Mg6Ag5Pt [#65] | ML-r2SCAN | dielectric loss factor ε″ at 633 nm wavelength 12.6
Hf4Co2Al5 [#10] | ML-r2SCAN | dielectric loss factor ε″ at 633 nm wavelength 23.3
SrPdLi2 [#63] | ML-r2SCAN | dielectric loss factor ε″ at 633 nm wavelength 8.5
Si2Ag3B4Pt3W [P4mm] | ML-r2SCAN | dielectric loss factor ε″ at 633 nm wavelength 21.0
MnZn2Ga4Ni4Mo2 [Pmc21] | ML-r2SCAN | dielectric loss factor ε″ at 633 nm wavelength 22.3
SrAg8 [#139] | ML-r2SCAN | dielectric loss factor ε″ at 633 nm wavelength 6.0
Sn2Pt6GaC [#166] | ML-r2SCAN | dielectric loss factor ε″ at 633 nm wavelength 23.5
Na2Y2Si7 [#62] | ML-r2SCAN | dielectric loss factor ε″ at 633 nm wavelength 15.6
SrRhMgSnSb [P4/nmm] | ML-r2SCAN | dielectric loss factor ε″ at 633 nm wavelength 9.6
IrPt7Si2 [P-6m2] | ML-r2SCAN | dielectric loss factor ε″ at 633 nm wavelength 22.4
La3B2Te [#164] | ML-r²SCAN+rVV10 | dielectric loss factor ε″ at 633 nm wavelength 11.3
In9Nb2 [C2/m] | ML-r2SCAN | dielectric loss factor ε″ at 633 nm wavelength 33.3